# Surrogate-model predictions

Calculations on melt-quenched amorphous SiO₂-Nb₂O₅-Na₂O (22 mol% Nb₂O₅ and 19.9 mol% Na₂O, balance SiO₂) with ML-r²SCAN with HSE06's shift (remark: a learned potential made the glass; this method failed a lab check) yield a predicted band gap energy by the Tauc method of 4.61 eV.

With ML-r²SCAN, we obtain for amorphous S37Ge14Se45Te4 (remark: a learned potential made the glass) a static relative permittivity εr of 7.12.

With ML-r²SCAN+rVV10, we obtain for LiTiSe (P3m1) a Drude plasma energy ħΩ_p of 1.68 eV.

Calculations on Ca2ZnP (Amm2) with ML-r²SCAN+rVV10 yield a predicted energy band gap of 0.00 eV.

Calculations on AlGaN₂ (0001) contacted by Hf with ML-r²SCAN with HSE06 band edges (remark: this method failed a lab check) yield an n-type Schottky barrier height of 1.37 eV.

Calculations on melt-quenched amorphous Nb₂O₅-Bi₂O₃ (31 mol% Bi₂O₃, balance Nb₂O₅) with ML-r²SCAN+rVV10 (remark: a learned potential made the glass) yield a ρ of 5.66 g/cc.

Calculations on melt-quenched amorphous Se₅₇Al₂₅Ga₁₈ with ML-r²SCAN+rVV10 (remark: a learned potential made the glass) yield an elastic modulus (E) of 42.4 GPa.

With ML-r²SCAN, we obtain for the (001) surface of HoFeB (P4/nmm) a surface energy γ of 0.83 J m⁻².

Calculations on an isolated Y impurity in Zn (Fm3̄m, cubic) with ML-r²SCAN yield an E_sol relative to the pure solute element of -0.67 eV.

Calculations on a pair of Rb_Fe and Fe_Rb antisite defects in RbFeO₂ (P4₂/mnm, tetragonal) (charge: 0) with ML-r²SCAN+U yield a formation energy of a close antisite pair of 4.33 eV.

With ML-r²SCAN+rVV10 on a learned potential's paths, we obtain for selenium diffusion via vacancies in Ge₅S₂Se₈ (P3̄m1, trigonal) (path: the easiest) a migration energy of 1.08 eV.

With ML-r²SCAN+rVV10, we obtain for the Nb₂CS₂ bilayer (remark: this method failed a lab check) a separation work of 0.384 J m⁻².